Surrogate-model predictions for known or invented materials (not calculations):

Within ML-r2SCAN+U, rhombohedral VMg$_{3}$CaO$_{5}$ [R3m] (evaluated at temperature T = 300 K) is found to have a k$_{L}$ (no isotope scattering) of 17.6 W/mK.

Within ML-DFT (r2SCAN), the (0001) surface of Sc2TiN3 [P-3m1] is found to have a surface energy σ of 3.26 J/m².

Within ML-r2SCAN+U, monoclinic Fe$_{2}$CoLi$_{5}$O$_{8}$ [C2] (evaluated at temperature T = 300 K) is found to have a k$_{L}$ (no isotope scattering) of 6.9 W/mK.

Within ML-hybrid DFT (HSE06), Fe on Mo's site in Bi2Mo3O12 [P21/c] (remark: further charges may be stable) is found to have a (−/0) acceptor level above the valence band of 0.71 eV.

Within ML-r2SCAN+rVV10, P4/mmm MnIr(110) on Fm-3m YH2(111) (remark: this method failed a lab check) is found to have an ideal work of separation (W$_{sep}$) of 2.79 J/m².

orthorhombic Nb$_{2}$YO$_{5}$N [Pnma] (carriers: electrons) was studied in ML-HSE06 with spin-orbit coupling where it matters, over all directions, where its effective mass of electrons equals 1.47 m_e.

Within ML-r2SCAN+rVV10 with HSE06 band edges, a GeS(001)/AlN(10$\bar{1}$0) junction, lattice match 2 is found to have a VBM of the film relative to the substrate of 2.06 eV.

an YB$_{12}$(110)/hexagonal CuI(0001)A junction was studied in ML-r2SCAN+rVV10 (remark: this method failed a lab check), where its ideal work of separation (W$_{sep}$) equals 1.21 J/m².